Estimates, from a fitted model

yeah yttrium zinc oxide (YZnO2) (P-3m1, no. 164) has an ML-estimated lattice constant a of 3.63 Angstrom

yeah potassium copper telluride (KCu4Te3) has an ML-estimated resistivity of 29.8 microhm-centimetres